ML estimates for possibly hypothetical materials.

CaLa2PdO6 (space group R3) by ML-r²SCAN shifted to the HSE06 gap -> direct absorption onset at α = 10 μm⁻¹ 3.85 eV
CaMg3Rh (space group Cmmm) by ML-r²SCAN -> interband imaginary permittivity ε″ at 0.5 eV 71
Fe5GaAs (space group P4/mmm) by ML-r²SCAN -> K/μ 2.47
Nb3Ir3Pt2 (space group P42/n) by ML-r²SCAN -> interband imaginary permittivity ε″ at 1.25 eV 38.7
Hf3SeO3Cl4 (space group Pnma) by ML-r²SCAN+rVV10 -> electron effective mass along c 4.6 mₑ
Zr2NiMg2 (space group C2/m) by ML-r²SCAN -> C13 52 GPa
Sc2NiAs2 (space group P63/mmc) by ML-r²SCAN -> R at the reflectance dip 39.1 %
GaPt9In2 (space group P4/mmm) by ML-r²SCAN -> interband imaginary permittivity ε″ at 2 eV 41.4